Surrogate-model predictions

Within ML-estimated HSE06, a nearest-neighbor Br_Si–Te_Si pair in Si (silicon) is found to have a binding energy E_b (Br_Si^• + Te_Si^•• -> (Br_Si-Te_Si)^•••, energy released on pairing) of 0.66 eV.
Within estimated HSE06, a nearest-neighbor O_N–Cr_i pair in GaN (gallium nitride) is found to have a binding energy E_b (O_N^• + Cr_i^× + e⁻ -> (O_N-Cr_i)^×, energy released on pairing) of 0.37 eV.
A nearest-neighbor Hf_Al–Mn_Al pair in AlN (aluminum nitride) was studied in ML-estimated HSE06, where its binding energy E_b (Hf_Al^• + Mn_Al^• -> (Hf_Al-Mn_Al)^••, energy released on pairing) equals -0.36 eV.
Cl on Si's site next to vanadium (V, which isn't a vacancy) on Si's site in 4H-SiC (P63mc) was studied in ML-HSE06, where its binding energy E_b (Cl_Si^•• + vanadium_Si^• -> (Cl_Si-vanadium_Si)^•••, energy released on pairing) equals 0.02 eV.
Within ML-HSE06, Zn on W's site next to a vacancy of Se in 2H-WSe2 (P63/mmc) is found to have a binding energy E_b (Zn_W′′ + V_Se′ -> (Zn_W-V_Se)′′′, energy released on pairing) of 0.42 eV.
Within surrogate HSE06, a nearest-neighbor Fe_i–Li_i pair in Ge (germanium) is found to have a binding energy E_b (Fe_i^• + Li_i^• -> (Fe_i-Li_i)^••, energy released on pairing) of -0.11 eV.
Within ML-predicted HSE06, a nearest-neighbor In_Hf–Sr_Hf pair in polar orthorhombic hafnium oxide (Pca21) is found to have a binding energy E_b (In_Hf^× + Sr_Hf^• -> (In_Hf-Sr_Hf)^•, energy released on pairing) of 0.52 eV.
Within ML-HSE06, a nearest-neighbor Mg_Zn–Si_Zn pair in ZnSe (zinc selenide) is found to have a binding energy E_b (Mg_Zn^× + Si_Zn^× -> (Mg_Zn-Si_Zn)^×, energy released on pairing) of 0.2 eV.